Calculated results with some random noise added

Task: estimate the approximate HSE06 result for interstitial nitrogen neighboring a niobium-for-hafnium substitution in monoclinic HfO2 (remark: Nb_Hf–N_i can rearrange into a lower defect; N_i can rearrange into a lower defect).
Answer: binding energy (positive if they attract) (Nb_Hf(+1) + N_i(+3) → Nb_Hf–N_i(+4)) -0.54 eV

Q: What does approximate r2SCAN give for cobalt diffusing interstitially in wurtzite GaN (q=+2, unpaired electrons: 3)?
A: The migration barrier (within the (0 0 1) plane) is 1.08 eV.

Task: estimate the approximate r2SCAN result for argon diffusing interstitially in bulk 2H-WS2 (q=0) (remark: r2SCAN's barrier changed by -0.38 eV from the smaller supercell to the larger, so it may not be converged in the cell's size).
Answer: migration barrier (within the (0 0 1) plane) 1.63 eV

Task: estimate the approximate HSE06 result for an oxygen-for-nitrogen substitution neighboring a carbon-for-boron substitution in h-BN [P6_3/mmc].
Answer: transition level above valence band (+1/0) 2.56 eV

Q: What does approximate HSE06 give for a magnesium-for-gallium substitution neighboring a carbon-for-oxygen substitution in beta-Ga2O3 (remark: the host may rearrange around C_O–Mg_Ga(+3))?
A: The transition level above valence band (+3/+2) is 2.76 eV.

Task: estimate the approximate HSE06 result for interstitial potassium neighboring a gallium-for-silicon substitution in alpha-quartz SiO2 [P3_221].
Answer: binding energy (positive if they attract) (Ga_Si(-1) + K_i(+1) → Ga_Si–K_i(0)) 1.69 eV

Q: What does approximate HSE06 give for a lanthanum-for-aluminum substitution neighboring a lanthanum-for-aluminum substitution in alpha-Al2O3 [R-3c]?
A: The transition level above valence band (+1/0) is 1.17 eV.

Task: estimate the approximate HSE06 result for a phosphorus-for-silicon substitution neighboring a boron-for-silicon substitution in β-SiC.
Answer: binding energy (positive if they attract) (Fermi level at the conduction band's bottom) 0.6 eV